Machine-learning estimates, not calculations

Calculations on orthorhombic AuSn$_4$(010) on cubic ZrMo$_2$(111) with ML-predicted r2SCAN+rVV10 yield a work of separation of 3.56 J/m^2.
Calculations on tetragonal iron palladium (001) on hexagonal cadmium(0001) with ML-predicted r2SCAN+rVV10 yield a work of separation of 2.32 J/m^2.
Calculations on P63/mmc Pt2B(10-10) on Fm-3m Rh(100) with ML-predicted r2SCAN+rVV10 yield a work of separation of 4.36 J/m^2.
With ML-predicted r2SCAN+rVV10, we obtain for Cmcm SrSn(001) on Cmcm NiB(110) a work of separation of 1.86 J/m^2.
With ML-predicted r2SCAN+rVV10, we obtain for monoclinic Zn$_3$Mo$_2$O$_9$(001) on rhombohedral RbTmS$_2$(0001) a work of separation of 0.5 J/m^2.
Calculations on D022 NbGa$_3$(001) on hexagonal Ru$_7$B$_3$(0001) with ML-predicted r2SCAN+rVV10 yield a work of separation of 4.38 J/m^2.
With ML-predicted r2SCAN+rVV10, we obtain for monoclinic Pd$_7$Se$_2$(001) on rock-salt lithium fluoride (100) (remark: this method failed a lab check: work of separation) a work of separation of 0.38 J/m^2.
Calculations on trigonal tellurium(10-10) on B1 sodium iodide (100) with ML-predicted r2SCAN+rVV10 yield a work of separation of 0.21 J/m^2.
With ML-predicted r2SCAN+rVV10, we obtain for calcium(111)/TiO2-terminated strontium titanate (001) (remark: this method failed a lab check: a work of adhesion's change between two substrates) a work of separation of 2.44 J/m^2.
With ML-predicted r2SCAN+rVV10, we obtain for WC-type zirconium monotelluride (11-20) on cubic lead selenide (111) (remark: this method failed a lab check: work of separation) a work of separation of 1.08 J/m^2.
Calculations on B2 PrMg(111) on rhombohedral aluminum fluoride (0001) with ML-predicted r2SCAN+rVV10 (remark: this method failed a lab check: work of separation) yield a work of separation of 1.65 J/m^2.
Calculations on Pm-3m CoGa(110) on Pnnm CuSe2(101) with ML-predicted r2SCAN+rVV10 yield a work of separation of 1.57 J/m^2.